Calculated results with some random noise added

With approximate HSE06, we obtain for one Sr atom in place of a host Hf atom and an interstitial Cu atom on neighbouring sites in monoclinic HfO2 a ε(0/-1) − E_V of 2.94 eV.